These calculated values have been blurred a little, so none is exact.

The approximate HSE06 prediction for the pairing energy (neutral pair from neutral constituents, > 0 is attractive) of a phosphorus substitutional complexed with a phosphorus substitutional in diamond (carbon) (remark: P_C–P_C(0) has rearranged away from the named sites; the host may rearrange around P_C–P_C(0)) is about 2.01 eV.
Approximate HSE06 predicts the pairing energy (neutral pair from neutral constituents, > 0 is attractive) for aluminum substituting for zinc complexed with a zinc vacancy in zincite (zinc oxide) to be 2.31 eV.
The pairing energy (neutral pair from neutral constituents, > 0 is attractive) obtained with approximate HSE06 for Y on Hf's site next to interstitial Cu in monoclinic HfO2 (P21/c) is 4.41 eV.
Going by approximate HSE06, the pairing energy (neutral pair from neutral constituents, > 0 is attractive) for carbon substituting for oxygen complexed with a hydrogen interstitial in β-gallium oxide should be about 1.31 eV.
The approximate HSE06 result for the pairing energy (neutral pair from neutral constituents, > 0 is attractive) of Ge on Ga's site next to Sc on Ga's site in wurtzite GaN (P63mc) is about 0.1 eV.
In the case of an aluminum substitutional complexed with a fluorine interstitial in diamond-cubic germanium, the pairing energy (neutral pair from neutral constituents, > 0 is attractive) from approximate HSE06 is 1.14 eV.
Note that the approximate HSE06 pairing energy (neutral pair from neutral constituents, > 0 is attractive) for a nitrogen antisite on the oxygen site complexed with an oxygen antisite on the nitrogen site in sinoite (disilicon dinitride oxide) is 3.30 eV.
Property: pairing energy (neutral pair from neutral constituents, > 0 is attractive); system: beryllium substituting for boron complexed with a nitrogen antisite on the boron site in h-boron nitride (P6₃/mmc); approximate HSE06 value: about 3.0 eV.
Checked the approximate HSE06 pairing energy (neutral pair from neutral constituents, > 0 is attractive) for Al on Si's site next to interstitial Cu in diamond cubic Si (Fd-3m) and got about 1.2 eV.
For indium substituting for gallium complexed with silicon substituting for arsenic in zinc-blende gallium arsenide (F4̄3m) (remark: In_Ga–Si_As(0) may not be converged), the pairing energy (neutral pair from neutral constituents, > 0 is attractive) expected from approximate HSE06 is -0.2 eV.
The entry for carbon substituting for nitrogen complexed with sulfur substituting for nitrogen in zinc-blende boron nitride records the approximate HSE06 pairing energy (neutral pair from neutral constituents, > 0 is attractive) as 5.25 eV.
The approximate HSE06 value of the pairing energy (neutral pair from neutral constituents, > 0 is attractive) for interstitial H next to interstitial H in zinc-blende AlAs (F-43m) is about 3.08 eV.
